Surrogate-model predictions

Compound & Functional & Remark & Ideal work of separation [J/m2] \\
\hline
La2O3(0001) (P-3m1) on a CaMg2Bi2(0001) (P-3m1) substrate & estimated r²SCAN+rVV10 & - & 1.2 \\
Pt(100) (Fm-3m) on a RbDyO2(10-11) (R-3m) substrate & estimated r²SCAN+rVV10 & this method failed a lab check: work of separation & 0.76 \\
C2/m CuAl(11-2) on Pm-3m TiRu(110) & estimated r²SCAN+rVV10 & - & 3.87 \\
R-3m Sb(0001) on P6/mmm Li3N(11-20) & estimated r²SCAN+rVV10 & this method failed a lab check: work of separation & 0.82 \\